orthorhombic LaNH (Pmn21)
functional: ML-r2SCAN+rVV10
shear modulus μ: 36.9 GPa

monoclinic Al3AsTeSe (P21/m)
functional: ML-r2SCAN+rVV10
shear modulus μ: 17.8 GPa

Mo2Pd3Pt (Pmm2)
functional: ML-r²SCAN
shear modulus μ: 115 GPa

orthorhombic BeCa2P2 (Cmc21)
functional: ML-r2SCAN+rVV10
shear modulus μ: 41.2 GPa

YEr3HfPaOs4 (Im-3m)
functional: ML-r²SCAN
shear modulus μ: 57 GPa

trigonal CaLuReB4Ru3 (P-3m1)
functional: ML-r²SCAN
shear modulus μ: 80 GPa

Ba4PuZr3S12 (P-1)
functional: ML-r²SCAN
shear modulus μ: 29.1 GPa

trigonal Hg4Cu4Ga3BaTe9O3 (P3m1)
functional: ML-r2SCAN+rVV10
shear modulus μ: 17.0 GPa

rhombohedral Ag3Rb2FrP2 (R-3m)
functional: ML-r2SCAN+rVV10
shear modulus μ: 12.9 GPa

Nb3B2 (P-3m1)
functional: ML-r2SCAN+rVV10
shear modulus μ: 141 GPa

hexagonal Mo3Cr3Li2SO13 (P63mc)
functional: ML-r2SCAN+U
shear modulus μ: 69 GPa

orthorhombic BiNiCa (Imma)
functional: ML-r²SCAN
shear modulus μ: 33.6 GPa